Estimates, from a fitted model

# ML-estimated workfunction [electron volts]; ML-estimated bulk modulus B [GPa]; ML-estimated highest Raman-active frequency [wavenumbers]
Fe₀.₉₈Co₀.₀₂Se 5.02, 32.2, 276
Br₂Ge₃ 4.57, 20.6, 271
Y5Pt4 3.26, 101, 184
Ti₃Si 3.86, 127, 362
Lu₂Li₆Te₃I₂₄ 4.99, 13.1, 253
GePb₂Se₄ 5.00, 28.6, 260
In₃YS₃I₃Cl₃ 5.08, 19.9, 390
GeS0.9Se0.1 5.28, 36.4, 322
GaCu₃Se₃ 5.05, 59, 252
La₀.₆₅Sr₀.₃₅B₆ 2.56, 170, 1161
Sc₂MgGe₂ 3.91, 83, 314
Sr₂MnO₂.₈₅S₀.₁₅ 2.73, 98, 568
LaTeBr 4.41, 44.3, 174